crystal & symmetry & system & theory & remark & result \\
\hline
Co2YP2(001) surface & I4/mmm & - & ML-r2SCAN+rVV10 & - & work function φ 2.68 eV \\
Ca2Ge3O8 & C2/m & - & ML-DFT (r2SCAN) & without LO-TO splitting & highest optical phonon frequency at Γ 732 cm-1 \\
RbKO4 & C2/m & - & ML-DFT (r2SCAN) & - & formation enthalpy -0.93 eV per atom \\
Co3ZrSi2 & C2/m & - & ML-DFT (r2SCAN) & - & B_0 195 GPa \\
Tl2BaI6 & P42/m & - & ML-r2SCAN+rVV10 & - & shear modulus G 5.4 GPa \\
3C-SiC(001) with a LaRu2 overlayer & - & - & ML-r2SCAN with HSE06 band edges & this method failed a lab check & barrier height Φ_Bn 0.50 eV \\
amorphous Hf31Y31Si21Al17 oxynitride with 42% N & - & - & ML-r2SCAN+rVV10 & a learned potential made the glass & material density 6.04 g/cm^3 \\
ZnAgBaGe2 & I-4m2 & - & ML-DFT (r2SCAN) & - & estimated E_gap 0.00 eV \\
Li2Mo2O7 & P-1 & neutral O vacancy, O-rich & ML-DFT (r2SCAN) & - & formation energy E_f 3.93 eV \\
monoclinic PbNaB$_{5}$O$_{9}$ & P2$_{1}$/c, monoclinic & holmium substituting for lead & ML-r2SCAN with HSE06 band edges & further charges may be stable; 4f levels left out & (0/+1) charge transition level above the VBM 4.48 eV \\
NiB8Rh(12-30) surface & P-6 & - & ML-DFT (r2SCAN) & - & work function φ 5.07 eV \\
SrMoO4 & I41/a & interstitial H & ML-r2SCAN with HSE06 band edges & further charges may be stable & (-1/0) charge transition level above the VBM 4.78 eV \\